{"compound": "a-Nb–Ge–As–Se (25 at.% Nb, 40 at.% Ge, 18 at.% As and 17 at.% Se)", "method": "ML-r2SCAN with HSE06's shift", "remark": "a learned potential made the glass; this method failed a lab check", "estimated Tauc gap [eV]": 1.39}
{"compound": "a-As–C–Se (28 at.% As, 34 at.% C and 38 at.% Se)", "method": "ML-r2SCAN with HSE06's shift", "remark": "a learned potential made the glass; this method failed a lab check", "estimated Tauc gap [eV]": 1.83}
{"compound": "amorphous Ti35Ta28Si24Pb13 oxide", "method": "ML-r2SCAN with HSE06's shift", "remark": "a learned potential made the glass; this method failed a lab check", "estimated Tauc gap [eV]": 4.23}
{"compound": "a-BiZrHfOx (Bi:Zr:Hf = 38:35:27)", "method": "ML-r2SCAN with HSE06's shift", "remark": "a learned potential made the glass; this method failed a lab check", "estimated Tauc gap [eV]": 3.74}
{"compound": "a-Si–Sb–Se (20 at.% Si, 48 at.% Sb and 32 at.% Se)", "method": "ML-r2SCAN with HSE06's shift", "remark": "a learned potential made the glass; this method failed a lab check", "estimated Tauc gap [eV]": 0.61}
{"compound": "a-SiNaZrTiOx (Si:Na:Zr:Ti = 55:27:9:9)", "method": "ML-r2SCAN with HSE06's shift", "remark": "a learned potential made the glass; this method failed a lab check", "estimated Tauc gap [eV]": 4.75}
{"compound": "a-ScTeTiTaOx (Sc:Te:Ti:Ta = 42:36:13:9)", "method": "ML-r2SCAN with HSE06's shift", "remark": "a learned potential made the glass; this method failed a lab check", "estimated Tauc gap [eV]": 3.93}
{"compound": "a-SiCaNbOx (Si:Ca:Nb = 71:22:7)", "method": "ML-r2SCAN with HSE06's shift", "remark": "a learned potential made the glass; this method failed a lab check", "estimated Tauc gap [eV]": 5.01}
{"compound": "amorphous Si32In12Te31Se25", "method": "ML-r2SCAN with HSE06's shift", "remark": "a learned potential made the glass; this method failed a lab check", "estimated Tauc gap [eV]": 1.38}
{"compound": "amorphous Zn58Se20Hf13In9 oxide", "method": "ML-r2SCAN with HSE06's shift", "remark": "a learned potential made the glass; this method failed a lab check", "estimated Tauc gap [eV]": 3.44}
{"compound": "amorphous Si72Al13Ca8N7 oxynitride with 28% N", "method": "ML-r2SCAN with HSE06's shift", "remark": "a learned potential made the glass; this method failed a lab check", "estimated Tauc gap [eV]": 5.52}
{"compound": "amorphous Si59Ti31Ni10 oxynitride with 60% N", "method": "ML-r2SCAN with HSE06's shift", "remark": "a learned potential made the glass; this method failed a lab check", "estimated Tauc gap [eV]": 3.30}
{"compound": "a-As–Sb–Se (7 at.% As, 36 at.% Sb and 57 at.% Se)", "method": "ML-r2SCAN with HSE06's shift", "remark": "a learned potential made the glass; this method failed a lab check", "estimated Tauc gap [eV]": 1.33}
{"compound": "a-HfZrLaOx (Hf:Zr:La = 59:30:11)", "method": "ML-r2SCAN with HSE06's shift", "remark": "a learned potential made the glass; this method failed a lab check", "estimated Tauc gap [eV]": 5.30}
{"compound": "a-Si–As–Sb–Te (14 at.% Si, 11 at.% As, 28 at.% Sb and 47 at.% Te)", "method": "ML-r2SCAN with HSE06's shift", "remark": "a learned potential made the glass; this method failed a lab check", "estimated Tauc gap [eV]": 0.73}
{"compound": "a-Al-Si-O-N (cation ratio Al:Si = 50:50, N/(N+O) = 0.4)", "method": "ML-r2SCAN with HSE06's shift", "remark": "a learned potential made the glass; this method failed a lab check", "estimated Tauc gap [eV]": 5.16}
{"compound": "amorphous Si90P5La5 oxide", "method": "ML-r2SCAN with HSE06's shift", "remark": "a learned potential made the glass; this method failed a lab check", "estimated Tauc gap [eV]": 7.02}
{"compound": "amorphous Ni65Si31Ba4 oxide", "method": "ML-r2SCAN with HSE06's shift", "remark": "a learned potential made the glass; this method failed a lab check", "estimated Tauc gap [eV]": 4.56}
{"compound": "a-Sb–S (53 at.% Sb and 47 at.% S)", "method": "ML-r2SCAN with HSE06's shift", "remark": "a learned potential made the glass; this method failed a lab check", "estimated Tauc gap [eV]": 0.91}
{"compound": "amorphous Ge45Si20Te29S6", "method": "ML-r2SCAN with HSE06's shift", "remark": "a learned potential made the glass; this method failed a lab check", "estimated Tauc gap [eV]": 0.60}
{"compound": "a-TaNbTeOx (Ta:Nb:Te = 50:27:23)", "method": "ML-r2SCAN with HSE06's shift", "remark": "a learned potential made the glass; this method failed a lab check", "estimated Tauc gap [eV]": 4.09}
{"compound": "amorphous Hf44Al27Zr15Si14 oxide", "method": "ML-r2SCAN with HSE06's shift", "remark": "a learned potential made the glass; this method failed a lab check", "estimated Tauc gap [eV]": 5.56}
{"compound": "a-AlNaSiOx (Al:Na:Si = 57:23:20)", "method": "ML-r2SCAN with HSE06's shift", "remark": "a learned potential made the glass; this method failed a lab check", "estimated Tauc gap [eV]": 5.58}
{"compound": "amorphous Ta74Hf13La13 oxide", "method": "ML-r2SCAN with HSE06's shift", "remark": "a learned potential made the glass; this method failed a lab check", "estimated Tauc gap [eV]": 4.77}
{"compound": "a-WNaAlOx (W:Na:Al = 75:13:12)", "method": "ML-r2SCAN with HSE06's shift", "remark": "a learned potential made the glass; this method failed a lab check", "estimated Tauc gap [eV]": 4.17}
{"compound": "a-Ta-Ge-Zr-O-N (cation ratio Ta:Ge:Zr = 66:25:9, N/(N+O) = 0.22)", "method": "ML-r2SCAN with HSE06's shift", "remark": "a learned potential made the glass; this method failed a lab check", "estimated Tauc gap [eV]": 3.71}
{"compound": "amorphous In29Zr8Se41Te22", "method": "ML-r2SCAN with HSE06's shift", "remark": "a learned potential made the glass; this method failed a lab check", "estimated Tauc gap [eV]": 1.17}
{"compound": "a-ZrTiSrOx (Zr:Ti:Sr = 70:17:13)", "method": "ML-r2SCAN with HSE06's shift", "remark": "a learned potential made the glass; this method failed a lab check", "estimated Tauc gap [eV]": 4.57}
{"compound": "amorphous magnesium zirconium silicon titanium oxide (Zr/(Mg+Zr+Si+Ti) = 0.08, Si/(Mg+Zr+Si+Ti) = 0.05, Ti/(Mg+Zr+Si+Ti) = 0.04)", "method": "ML-r2SCAN with HSE06's shift", "remark": "a learned potential made the glass; this method failed a lab check", "estimated Tauc gap [eV]": 4.63}
{"compound": "a-Al-Ba-O-N (cation ratio Al:Ba = 88:12, N/(N+O) = 0.36)", "method": "ML-r2SCAN with HSE06's shift", "remark": "a learned potential made the glass; this method failed a lab check", "estimated Tauc gap [eV]": 4.28}
{"compound": "a-Sn–Ge–Te–Se (5 at.% Sn, 19 at.% Ge, 41 at.% Te and 35 at.% Se)", "method": "ML-r2SCAN with HSE06's shift", "remark": "a learned potential made the glass; this method failed a lab check", "estimated Tauc gap [eV]": 0.83}
{"compound": "amorphous Hf50Zr26Te15Si9 oxide", "method": "ML-r2SCAN with HSE06's shift", "remark": "a learned potential made the glass; this method failed a lab check", "estimated Tauc gap [eV]": 4.47}